Learned estimates of DFT results for possibly hypothetical materials

crystal  symmetry  system  method  remark  result
CaO$_{6}$PtSrW  F-43m, no. 216  -  ML-r2SCAN+U  -  m$_{e}$* 0.9 m₀
Ba$_{2}$S$_{3}$Y  C2/m, no. 12  -  ML-r2SCAN+rVV10  without LO-TO splitting  highest Γ-point phonon frequency 258 cm⁻¹
Cu$_{4}$Nb$_{3}$Pt$_{2}$Rh$_{6}$Zr  Amm2, no. 38  (113) slab  ML-r²SCAN  -  E$_{ad}$ of H using r²SCAN -0.9 eV
non-crystalline SiBTaO$_{x}$ (Si:B:Ta = 38:34:28)  -  -  ML-r2SCAN+rVV10  a learned potential made the glass  formation energy per atom (E$_{form}$) -2.8 eV/atom